Learned estimates of DFT results for real and hypothetical materials

| compound | symmetry | case | functional | frequency below which heat is carried (50%) [cm-1] |
|---|---|---|---|---|
| LiPGe | F-43m | at 300 K | ML-DFT-r2SCAN | 64.8 |
| NaLaPdO₃ | C2/m | absolute temperature 300 K | ML-DFT-r2SCAN | 53.0 |
| LiCd(SO₄)(OH) | P2₁/c | absolute temperature 300 K | ML-r²SCAN+U | 43.2 |
| HgGa₂SiAs₄ | I-42m | absolute temperature 300 K | ML-r²SCAN+rVV10 | 36.3 |
| Sr2CrCoO6 | Fm-3m | at 300 K | ML-r²SCAN+U | 106 |
| Gd3NiAlO7 | P63 | at 300 K | ML-DFT-r2SCAN | 45.8 |
| Ag₄HfSe₄ | I-42m | absolute temperature 300 K | ML-r²SCAN+rVV10 | 18.2 |
| Mg₈Mn₂In₂S₁₃ | I-4 | absolute temperature 300 K | ML-r²SCAN+rVV10 | 42.6 |
| La2CuS4 | P21/c | at 300 K | ML-DFT-r2SCAN | 34.1 |
| Ba5As2O2 | Ima2 | at 300 K | ML-r²SCAN+rVV10 | 35.4 |
| Mn₂PtS₆ | C2/m | absolute temperature 300 K | ML-r²SCAN+rVV10 | 70.9 |
| braunite (Mn₇SiO₁₂) | - | absolute temperature 300 K | ML-r²SCAN+U | 70.4 |
| InBi₃S₆ | R-3 | absolute temperature 300 K | ML-DFT-r2SCAN | 24.0 |
| SrB₄S₇ | Pmn2₁ | absolute temperature 300 K | ML-DFT-r2SCAN | 83.4 |
| CdBe₃O₄ | I-42m | absolute temperature 300 K | ML-DFT-r2SCAN | 86.4 |
| MgZrPt₂Sb₂ | I-42d | absolute temperature 300 K | ML-DFT-r2SCAN | 46.4 |
| BaCa4Te5 | I4/mmm | at 300 K | ML-r²SCAN+rVV10 | 45.2 |
| CoMn₂SnO₆ | R3 | absolute temperature 300 K | ML-r²SCAN+U | 69.8 |
| Sm₇ScMo₆O₃₀ | R-3 | absolute temperature 300 K | ML-r²SCAN+U | 45.9 |
| Li2S | Fm-3m | at 300 K | ML-DFT-r2SCAN | 142 |
| LuAl₃Cu₇Si₇O₂₇ | Pnma | absolute temperature 300 K | ML-DFT-r2SCAN | 56.3 |
| samarium triiodide | Cmcm | absolute temperature 300 K | ML-r²SCAN+rVV10 | 30.5 |
| Zn₃Se₂S | Cc | absolute temperature 300 K | ML-r²SCAN+rVV10 | 39.8 |
| Al₃TlZn₂Sb₃P₅ | P6₃ | absolute temperature 300 K | ML-DFT-r2SCAN | 54.7 |